{"compound": "melt-quenched amorphous AlS3", "method": "an ML model of a learned potential", "mass density [g/cm3]": 2.1}
{"compound": "melt-quenched amorphous titanium silicon magnesium oxide (Ti0.72Si0.16Mg0.12O1.88)", "method": "an ML model of a learned potential", "mass density [g/cm3]": 3.9}
{"compound": "melt-quenched amorphous Te-Ge-Sb (23 at.% Ge and 15 at.% Sb, balance Te)", "method": "an ML model of a learned potential", "mass density [g/cm3]": 5.7}
{"compound": "amorphous Ge14As28Si9Te44Se5", "method": "an ML model of a learned potential", "mass density [g/cm3]": 4.8}